According to ML-r2SCAN+U, RbFeO2Cl in C2/m, monoclinic has an energy separation to the next conduction band of the same spin of 0.21 eV. At the ML-r²SCAN level, the potassium calcium osmium oxide KCaOsO6 in P312, trigonal shows an energy separation to the next conduction band of the same spin of 0.07 eV. At the ML-r2SCAN+rVV10 level, C18F18CuN8O16 in P-1 shows an energy separation to the next conduction band of the same spin of 0.61 eV. According to ML-r²SCAN, Rb3K2CeF9 in P-3m1 has an energy separation to the next conduction band of the same spin of 0.02 eV. According to ML-r2SCAN+U, Li2NiCoO4 in P-1 has an energy separation to the next conduction band of the same spin of 0.38 eV. At the ML-r2SCAN+U level, Ca3NiAs8O16 in P21/c shows an energy separation to the next conduction band of the same spin of 0.01 eV. According to ML-r2SCAN+U, Mn16GeSi15O48 in P1, triclinic has an energy separation to the next conduction band of the same spin of 0.91 eV. According to ML-r2SCAN+rVV10, Sn24H20Mn3N10F10 in P-1 has an energy separation to the next conduction band of the same spin of 0.17 eV.